ML estimates for real and hypothetical materials.

## Al29La4.6Ta4.6O61.8 glass
ML-r2SCAN+rVV10 results
remark: a learned potential made the glass
formation energy: -3.28 eV atom⁻¹

## CsZnAlF6 in Imma, #74, (013) facet
ML-r2SCAN+rVV10 results
surface energy σ: 0.69 J m⁻²